Estimates for ideal, clean interfaces

Formula  Functional  Remark  Work of separation [J/m²]
mullite-type Bi$_{2}$Al$_{4}$O$_{9}$(100) grown on perovskite PrScO$_{3}$(001)  ML-predicted r²SCAN+rVV10  -  0.91
cubic ScAl$_{3}$(110) grown on cubic Cu$_{3}$TaSe$_{4}$(110)  ML-predicted r²SCAN+rVV10  this method failed a lab check: work of separation  1.59
cubic Laves phase PrPt$_{2}$(100) grown on orthorhombic CaZrO$_{3}$(100)  ML-predicted r²SCAN+rVV10  this method failed a lab check: work of separation  1.92
tetragonal NbTe$_{4}$(111) grown on C15 YRh$_{2}$(111)  ML-predicted r²SCAN+rVV10  -  2.63
C15 HfMo$_{2}$(110) grown on cubic AuZn(110)  ML-predicted r²SCAN+rVV10  -  3.89
bcc W(100) grown on hexagonal BaAg$_{5}$(0001)  ML-predicted r²SCAN+rVV10  -  2.86
TiSi$_{2}$(021) (Cmcm) grown on rhombohedral InF$_{3}$(10$\bar{1}$1)  ML-predicted r²SCAN+rVV10  this method failed a lab check: work of separation  1.41
rhombohedral Ni$_{3}$Se$_{2}$(11$\bar{2}$0) grown on cubic Nb$_{3}$Al$_{2}$C(110)  ML-predicted r²SCAN+rVV10  -  4.36
hexagonal Zn(0001) grown on monoclinic Ir$_{4}$Si$_{5}$(001)  ML-predicted r²SCAN+rVV10  -  2.23
P63/mmc WB2(0001) on Pm-3m BaNbO3(100)  ML-predicted r²SCAN+rVV10  -  2.94
hexagonal AuSn(10$\bar{1}$0) grown on trigonal Ac$_{2}$O$_{3}$(0001)  ML-predicted r²SCAN+rVV10  this method failed a lab check: work of separation  0.85
monoclinic Cu$_{2}$SiS$_{3}$(010) grown on rhombohedral CdCN$_{2}$(01$\bar{1}$2)  ML-predicted r²SCAN+rVV10  -  1.16